* Hf(0001) on B-ended ScB2(11−21) (aluminium diboride structure): ML-r2SCAN+rVV10 (remark: this method failed a lab check) interfacial cleavage energy 5.18 J/m2
* K(110)–rock salt-type VN(110) interface: ML-r2SCAN+rVV10 (remark: this method failed a lab check) interfacial cleavage energy 1.24 J/m2
* Ir(111)–FeSi-type RhSi(001) interface: ML-r2SCAN+rVV10 (remark: this method failed a lab check) interfacial cleavage energy 3.99 J/m2
* Os(0001)–fluorite-type PbF2(111) interface: ML-r2SCAN+rVV10 (remark: this method failed a lab check) interfacial cleavage energy 0.90 J/m2
* Pd(001)–MnP-type IrSi(011) interface: ML-r2SCAN+rVV10 (remark: this method failed a lab check) interfacial cleavage energy 3.88 J/m2
* Pt(001)–N-terminated antiperovskite-type Ti3AlN(001) interface: ML-r2SCAN+rVV10 (remark: this method failed a lab check) interfacial cleavage energy 4.80 J/m2
* CuZn(110)–B-terminated CuAl2-type W2B(001) interface: ML-r2SCAN+rVV10 (remark: this method failed a lab check) interfacial cleavage energy 3.15 J/m2
* Pt(001)–anti-anatase-type Mo2N(001) interface: ML-r2SCAN+rVV10 (remark: this method failed a lab check) interfacial cleavage energy 4.17 J/m2
* K(110)–berlinite-type AlPO4(10−12) interface: ML-r2SCAN+rVV10 (remark: this method failed a lab check) interfacial cleavage energy 0.52 J/m2
* Fe(110)–V-terminated aluminium diboride-type VB2(0001) interface: ML-r2SCAN+rVV10 (remark: this method failed a lab check) interfacial cleavage energy 5.34 J/m2
* La(111)–rutile-type MgF2(101) interface: ML-r2SCAN+rVV10 (remark: this method failed a lab check) interfacial cleavage energy 0.84 J/m2
* Pb(111)–WSi-terminated W5Si3-type W5Si3(110) interface: ML-r2SCAN+rVV10 (remark: this method failed a lab check) interfacial cleavage energy 2.07 J/m2
* Nb(110) on B-ended MgB2(10−14) (aluminium diboride structure): ML-r2SCAN+rVV10 (remark: this method failed a lab check) interfacial cleavage energy 3.68 J/m2
* K(110) on TaN-ended TaN(0001) (ε-TaN structure): ML-r2SCAN+rVV10 (remark: this method failed a lab check) interfacial cleavage energy 1.45 J/m2
* Rh(001)–Ti-terminated 211 MAX-type Ti2GaC(0001) interface: ML-r2SCAN+rVV10 (remark: this method failed a lab check) interfacial cleavage energy 6.38 J/m2
* La(111)–rock salt-type LiCl(110) interface: ML-r2SCAN+rVV10 (remark: this method failed a lab check) interfacial cleavage energy 0.64 J/m2
* TiN(001)–rhombohedral MoB2-type MoB2(10−14) interface: ML-r2SCAN+rVV10 (remark: this method failed a lab check) interfacial cleavage energy 2.14 J/m2
* Sb(0001) on C(0001) (graphite structure): ML-r2SCAN+rVV10 (remark: this method failed a lab check) interfacial cleavage energy 0.29 J/m2
* Al3Sc(111)–thortveitite-type Y2Si2O7(110) interface: ML-r2SCAN+rVV10 (remark: this method failed a lab check) interfacial cleavage energy 0.95 J/m2
* Ga(010) on LiGaO2(100) (β-NaFeO2 structure): ML-r2SCAN+rVV10 (remark: this method failed a lab check) interfacial cleavage energy 1.57 J/m2
* Ru(0001)–CuAl2-type Ta2B(101) interface: ML-r2SCAN+rVV10 (remark: this method failed a lab check) interfacial cleavage energy 5.28 J/m2
* Ga(010)–tungsten carbide-type MoC(10−10) interface: ML-r2SCAN+rVV10 (remark: this method failed a lab check) interfacial cleavage energy 2.79 J/m2
* Cd(0001)–fluorite-type SrF2(110) interface: ML-r2SCAN+rVV10 (remark: this method failed a lab check) interfacial cleavage energy 0.40 J/m2
* Au(001) on NbO(110) (niobium monoxide structure): ML-r2SCAN+rVV10 (remark: this method failed a lab check) interfacial cleavage energy 2.76 J/m2
* TiN(001) on LiYF4(101) (scheelite structure): ML-r2SCAN+rVV10 (remark: this method failed a lab check) interfacial cleavage energy 0.71 J/m2
* Ni(001)–Al-terminated 211 MAX-type Nb2AlC(0001) interface: ML-r2SCAN+rVV10 (remark: this method failed a lab check) interfacial cleavage energy 4.70 J/m2
* CuPd(110)–shcherbinaite-type V2O5(001) interface: ML-r2SCAN+rVV10 (remark: this method failed a lab check) interfacial cleavage energy 0.88 J/m2
* Cu(111)–rock salt-type NbC(001) interface: ML-r2SCAN+rVV10 (remark: this method failed a lab check) interfacial cleavage energy 2.38 J/m2
* Mg(0001)–B-terminated aluminium diboride-type HfB2(0001) interface: ML-r2SCAN+rVV10 (remark: this method failed a lab check) interfacial cleavage energy 3.74 J/m2
* Pd(111)–TaN(11−20) (ε-TaN type) interface: ML-r2SCAN+rVV10 (remark: this method failed a lab check) interfacial cleavage energy 2.60 J/m2
* Ag(001)–rock salt-type TiN(001) interface: ML-r2SCAN+rVV10 (remark: this method failed a lab check) interfacial cleavage energy 1.36 J/m2
* CuPd(110)–orthorhombic perovskite-type NaTaO3(120) interface: ML-r2SCAN+rVV10 (remark: this method failed a lab check) interfacial cleavage energy 0.82 J/m2